{"compound": "BiO0.516N0.656 glass", "method": "ML-r2SCAN with HSE06's shift", "remark": "a learned potential made the glass; this method failed a lab check", "predicted optical gap E_opt from Tauc extrapolation [eV]": 1.9}
{"compound": "amorphous P93Sr7 oxynitride with 19% N", "method": "ML-r2SCAN with HSE06's shift", "remark": "a learned potential made the glass; this method failed a lab check", "predicted optical gap E_opt from Tauc extrapolation [eV]": 6.2}
{"compound": "(Ta2O5)0.265(Al2O3)0.239(Nb2O5)0.205(HfO2)0.291 glass", "method": "ML-r2SCAN with HSE06's shift", "remark": "a learned potential made the glass; this method failed a lab check", "predicted optical gap E_opt from Tauc extrapolation [eV]": 4.5}
{"compound": "(SrO)0.46(WO3)0.38(SiO2)0.16 glass", "method": "ML-r2SCAN with HSE06's shift", "remark": "a learned potential made the glass; this method failed a lab check", "predicted optical gap E_opt from Tauc extrapolation [eV]": 4.8}
{"compound": "(SiO2)0.588(SrO)0.342(B2O3)0.07 glass", "method": "ML-r2SCAN with HSE06's shift", "remark": "a learned potential made the glass; this method failed a lab check", "predicted optical gap E_opt from Tauc extrapolation [eV]": 6.4}
{"compound": "Al0.52B0.48O0.782N0.479 glass", "method": "ML-r2SCAN with HSE06's shift", "remark": "a learned potential made the glass; this method failed a lab check", "predicted optical gap E_opt from Tauc extrapolation [eV]": 5.1}
{"compound": "Ge5Te62S33 glass (at.%)", "method": "ML-r2SCAN with HSE06's shift", "remark": "a learned potential made the glass; this method failed a lab check", "predicted optical gap E_opt from Tauc extrapolation [eV]": 0.6}
{"compound": "(Al2O3)0.222(HfO2)0.405(ZrO2)0.288(Ga2O3)0.085 glass", "method": "ML-r2SCAN with HSE06's shift", "remark": "a learned potential made the glass; this method failed a lab check", "predicted optical gap E_opt from Tauc extrapolation [eV]": 5.4}
{"compound": "amorphous Ta48Y33Al10Hf9 oxide", "method": "ML-r2SCAN with HSE06's shift", "remark": "a learned potential made the glass; this method failed a lab check", "predicted optical gap E_opt from Tauc extrapolation [eV]": 4.9}
{"compound": "(TiO2)0.81(Al2O3)0.19 glass", "method": "ML-r2SCAN with HSE06's shift", "remark": "a learned potential made the glass; this method failed a lab check", "predicted optical gap E_opt from Tauc extrapolation [eV]": 4.1}
{"compound": "amorphous Nb80Ta12Al8 oxide", "method": "ML-r2SCAN with HSE06's shift", "remark": "a learned potential made the glass; this method failed a lab check", "predicted optical gap E_opt from Tauc extrapolation [eV]": 4.2}
{"compound": "Ti0.56Si0.3Hf0.14O1.333N0.444 glass", "method": "ML-r2SCAN with HSE06's shift", "remark": "a learned potential made the glass; this method failed a lab check", "predicted optical gap E_opt from Tauc extrapolation [eV]": 3.5}
{"compound": "Al51Si8As12Te29 glass (at.%)", "method": "ML-r2SCAN with HSE06's shift", "remark": "a learned potential made the glass; this method failed a lab check", "predicted optical gap E_opt from Tauc extrapolation [eV]": 1.5}
{"compound": "amorphous Al38Sb31Ge18Ga13 oxide", "method": "ML-r2SCAN with HSE06's shift", "remark": "a learned potential made the glass; this method failed a lab check", "predicted optical gap E_opt from Tauc extrapolation [eV]": 3.6}
{"compound": "amorphous Hf82Cu18 oxide", "method": "ML-r2SCAN with HSE06's shift", "remark": "a learned potential made the glass; this method failed a lab check", "predicted optical gap E_opt from Tauc extrapolation [eV]": 4.4}
{"compound": "Bi6Si36S58 glass (at.%)", "method": "ML-r2SCAN with HSE06's shift", "remark": "a learned potential made the glass; this method failed a lab check", "predicted optical gap E_opt from Tauc extrapolation [eV]": 2.4}
{"compound": "Ge6Sb48Te46 glass (at.%)", "method": "ML-r2SCAN with HSE06's shift", "remark": "a learned potential made the glass; this method failed a lab check", "predicted optical gap E_opt from Tauc extrapolation [eV]": 0.5}
{"compound": "Hf0.54Sr0.35Sc0.11O1.007N0.392 glass", "method": "ML-r2SCAN with HSE06's shift", "remark": "a learned potential made the glass; this method failed a lab check", "predicted optical gap E_opt from Tauc extrapolation [eV]": 3.7}
{"compound": "Ge23Te50S27 glass (at.%)", "method": "ML-r2SCAN with HSE06's shift", "remark": "a learned potential made the glass; this method failed a lab check", "predicted optical gap E_opt from Tauc extrapolation [eV]": 0.8}
{"compound": "(ZrO2)0.93(GeO2)0.07 glass", "method": "ML-r2SCAN with HSE06's shift", "remark": "a learned potential made the glass; this method failed a lab check", "predicted optical gap E_opt from Tauc extrapolation [eV]": 5.1}
{"compound": "As8Sb12Te80 glass (at.%)", "method": "ML-r2SCAN with HSE06's shift", "remark": "a learned potential made the glass; this method failed a lab check", "predicted optical gap E_opt from Tauc extrapolation [eV]": 0.5}
{"compound": "amorphous Y60Mo28P12 oxide", "method": "ML-r2SCAN with HSE06's shift", "remark": "a learned potential made the glass; this method failed a lab check", "predicted optical gap E_opt from Tauc extrapolation [eV]": 4.1}
{"compound": "amorphous Hf84Mg16 oxynitride with 9% N", "method": "ML-r2SCAN with HSE06's shift", "remark": "a learned potential made the glass; this method failed a lab check", "predicted optical gap E_opt from Tauc extrapolation [eV]": 4.5}
{"compound": "(In2O3)0.266(HfO2)0.468(WO3)0.266 glass", "method": "ML-r2SCAN with HSE06's shift", "remark": "a learned potential made the glass; this method failed a lab check", "predicted optical gap E_opt from Tauc extrapolation [eV]": 4.0}